Estimates for ideal, clean interfaces

Formula  Theory  Remark  Work of separation W_sep [J m⁻²]
RbO(001)/Mg₂GeO₄(110)  ML-predicted r2SCAN+rVV10  -  0.98
P63/mmc Sr(10-11) on P6322 Ni3N(0001)  ML-predicted r2SCAN+rVV10  -  3.08
V₃B₄(110)/PrSF(001)  ML-predicted r2SCAN+rVV10  this method failed a lab check: work of separation  1.54
HfPdSn(110)/ZnTe(100)  ML-predicted r2SCAN+rVV10  -  1.24